Estimated by a model fitted to DFT

With ML-HSE06, we obtain for B substituting for Si next to a vacant Si site in alpha-quartz SiO2 (P3221) a binding energy when E_F lies at the conduction band's bottom of -2.08 eV.